amorphous Ge<sub>12</sub>Sb<sub>29</sub>Te<sub>5</sub>Se<sub>54</sub> | ML-r²SCAN+rVV10 (remark: a learned potential made the glass) | mass per unit volume: 5.0 g/cm^3
amorphous Hf85Al10Zr5 oxide | ML-r²SCAN+rVV10 (remark: a learned potential made the glass) | mass per unit volume: 8.9 g/cm^3
amorphous 71ZrO<sub>2</sub>·25SiO<sub>2</sub>·4TiO<sub>2</sub> | ML-r²SCAN+rVV10 (remark: a learned potential made the glass) | mass per unit volume: 4.6 g/cm^3
amorphous Si84Al16 oxynitride with 94% N | ML-r²SCAN+rVV10 (remark: a learned potential made the glass) | mass per unit volume: 3.0 g/cm^3
amorphous 32.4Ta<sub>2</sub>O<sub>5</sub>·56.1TiO<sub>2</sub>·8.6La<sub>2</sub>O<sub>3</sub>·2.9P<sub>2</sub>O<sub>5</sub> | ML-r²SCAN+rVV10 (remark: a learned potential made the glass) | mass per unit volume: 6.1 g/cm^3
amorphous Sn<sub>16</sub>Ge<sub>5</sub>Te<sub>67</sub>Se<sub>12</sub> | ML-r²SCAN+rVV10 (remark: a learned potential made the glass) | mass per unit volume: 5.7 g/cm^3
amorphous Hf57Al22Co11La10 oxide | ML-r²SCAN+rVV10 (remark: a learned potential made the glass) | mass per unit volume: 7.7 g/cm^3
amorphous Zr62Si24La14 oxide | ML-r²SCAN+rVV10 (remark: a learned potential made the glass) | mass per unit volume: 4.9 g/cm^3
amorphous Co<sub>19</sub>Pd<sub>9</sub>N<sub>72</sub> | ML-r²SCAN (remark: a learned potential made the glass) | mass per unit volume: 5.0 g/cm^3
amorphous 70.1MgO·25.3B<sub>2</sub>O<sub>3</sub>·4.5Nb<sub>2</sub>O<sub>5</sub> | ML-r²SCAN+rVV10 (remark: a learned potential made the glass) | mass per unit volume: 3.0 g/cm^3
amorphous Sb<sub>33</sub>Te<sub>41</sub>S<sub>26</sub> | ML-r²SCAN+rVV10 (remark: a learned potential made the glass) | mass per unit volume: 5.2 g/cm^3
amorphous 32Nb<sub>2</sub>O<sub>5</sub>·39.5GeO<sub>2</sub>·24.5SiO<sub>2</sub>·4.1B<sub>2</sub>O<sub>3</sub> | ML-r²SCAN+rVV10 (remark: a learned potential made the glass) | mass per unit volume: 3.6 g/cm^3
amorphous 48.1In<sub>2</sub>O<sub>3</sub>·19.4Nb<sub>2</sub>O<sub>5</sub>·17.6Ga<sub>2</sub>O<sub>3</sub>·14.8SnO<sub>2</sub> | ML-r²SCAN+rVV10 (remark: a learned potential made the glass) | mass per unit volume: 6.1 g/cm^3
amorphous 50ZnO·23WO<sub>3</sub>·20SiO<sub>2</sub>·7SnO<sub>2</sub> | ML-r²SCAN+rVV10 (remark: a learned potential made the glass) | mass per unit volume: 5.3 g/cm^3
W<sub>61</sub>Al<sub>39</sub> glass | ML-r²SCAN (remark: a learned potential made the glass) | mass per unit volume: 13.0 g/cm^3
amorphous 85.2B<sub>2</sub>O<sub>3</sub>·14.8HfO<sub>2</sub> | ML-r²SCAN+rVV10 (remark: a learned potential made the glass) | mass per unit volume: 2.5 g/cm^3
amorphous 54HfO<sub>2</sub>·24.1Ta<sub>2</sub>O<sub>5</sub>·21.9Al<sub>2</sub>O<sub>3</sub> | ML-r²SCAN+rVV10 (remark: a learned potential made the glass) | mass per unit volume: 7.4 g/cm^3
amorphous Si61Mo39 oxide | ML-r²SCAN+rVV10 (remark: a learned potential made the glass) | mass per unit volume: 3.2 g/cm^3
amorphous Si75P13Al8La4 oxide | ML-r²SCAN+rVV10 (remark: a learned potential made the glass) | mass per unit volume: 2.4 g/cm^3
amorphous 37.9Ta<sub>2</sub>O<sub>5</sub>·34.5B<sub>2</sub>O<sub>3</sub>·27.6CaO | ML-r²SCAN+rVV10 (remark: a learned potential made the glass) | mass per unit volume: 5.3 g/cm^3
K<sub>31</sub>Ta<sub>28</sub>W<sub>27</sub>B<sub>14</sub> glass | ML-r²SCAN (remark: a learned potential made the glass) | mass per unit volume: 8.0 g/cm^3
Ni<sub>78</sub>Ta<sub>11</sub>P<sub>11</sub> glass | ML-r²SCAN (remark: a learned potential made the glass) | mass per unit volume: 10.1 g/cm^3
amorphous Al<sub>0.65</sub>Hf<sub>0.35</sub>O<sub>1.117</sub>N<sub>0.372</sub> | ML-r²SCAN+rVV10 (remark: a learned potential made the glass) | mass per unit volume: 5.9 g/cm^3
amorphous Bi<sub>28</sub>Lu<sub>3</sub>Se<sub>69</sub> | ML-r²SCAN+rVV10 (remark: a learned potential made the glass) | mass per unit volume: 6.0 g/cm^3
Ti<sub>60</sub>W<sub>32</sub>Co<sub>8</sub> glass | ML-r²SCAN (remark: a learned potential made the glass) | mass per unit volume: 9.5 g/cm^3
amorphous Al<sub>0.72</sub>Ba<sub>0.28</sub>O<sub>1.203</sub>N<sub>0.105</sub> | ML-r²SCAN+rVV10 (remark: a learned potential made the glass) | mass per unit volume: 3.9 g/cm^3
amorphous Fe40B39Co21 | ML-r²SCAN (remark: a learned potential made the glass) | mass per unit volume: 7.2 g/cm^3
amorphous Ge<sub>8</sub>P<sub>17</sub>S<sub>75</sub> | ML-r²SCAN+rVV10 (remark: a learned potential made the glass) | mass per unit volume: 2.2 g/cm^3
amorphous Ge56Sb12Sn6Te26 | ML-r²SCAN+rVV10 (remark: a learned potential made the glass) | mass per unit volume: 5.6 g/cm^3
amorphous 27.4Al<sub>2</sub>O<sub>3</sub>·47.1TiO<sub>2</sub>·25.5HfO<sub>2</sub> | ML-r²SCAN+rVV10 (remark: a learned potential made the glass) | mass per unit volume: 5.0 g/cm^3
Ta<sub>64</sub>Co<sub>27</sub>W<sub>9</sub> glass | ML-r²SCAN (remark: a learned potential made the glass) | mass per unit volume: 15.4 g/cm^3
amorphous Al<sub>0.52</sub>Si<sub>0.48</sub>O<sub>1.223</sub>N<sub>0.345</sub> | ML-r²SCAN+rVV10 (remark: a learned potential made the glass) | mass per unit volume: 2.9 g/cm^3